ML-r2SCAN, quasi-harmonic to first order gives Ag5ZnSn3 (P63/mcm) a direction-averaged linear expansion coefficient αL(300 K) computed with the r2SCAN functional of 22.7 ×10⁻⁶ K⁻¹.